Estimated by a model fitted to DFT

At the estimated hybrid DFT (HSE06) level, the Sn(C)–Co(i) center in cubic C (space group Fd-3m) shows a binding energy Eb (positive means attraction) for EF = Ev + Eg/2 of -0.07 eV. According to ML-predicted hybrid DFT (HSE06), the Cl(Se)–Ge(Zn) center in zinc selenide (ZnSe) has a binding energy Eb (positive means attraction) for Cl(Se)^1+ + Ge(Zn)^2+ -> (Cl(Se)–Ge(Zn))^3+ of -0.99 eV. According to ML-predicted hybrid DFT (HSE06), the Co(i)–H(i) center in cuprite Cu2O (remark: shallow levels aren't counted) has a (1+/0) level relative to the valence band maximum of 1.27 eV. At the ML-hybrid DFT (HSE06) level, Be on Zr's site next to Ge on Zr's site in monoclinic ZrO2 (space group P21/c) (remark: shallow levels aren't counted) shows a (1+/0) level's depth below the conduction band minimum of 4.44 eV.